| Crystal | Symmetry | System | Theory | Remark | Result |
|---|---|---|---|---|---|
| CsLuW<sub>2</sub>O<sub>8</sub> | I4, #79 | - | ML-r²SCAN | - | energy separation between the two lowest conduction bands 0.1 eV |
| Sc<sub>2</sub>S<sub>9</sub> | C2/c, #15 | - | ML-r²SCAN | - | r2SCAN gap without SOC 1.6 eV |
| La2S3 | C2/c | (10-1) surface | ML-r²SCAN | - | height of occupied surface states above the valence-band maximum (VBM) 0.17 eV |
| Sr2MgHf2O7 | P4212 | Fe on Mg's site, in the growth that favours it most | ML-r2SCAN with HSE06 band edges | further charges may be stable | formation energy at the VBM for charge state -1 5.3 eV |